compound & theory & remark & ideal work of separation (W_sep) [J m-2] \\
\hline
P4/mbm V3B2(100) on Imma SiB3(010) & ML-r2SCAN+rVV10 & this method failed a lab check & 4.35 \\